Estimated by a model fitted to DFT

silicon carbide (F-43m, no. 216), vanadium hopping between interstitial positions, 3C, neutral by ML-HSE -> migration barrier 2.57 eV
α-Al2O3, I_O–V_O pair in the +1 charge state by surrogate r2SCAN -> migration barrier 4.81 eV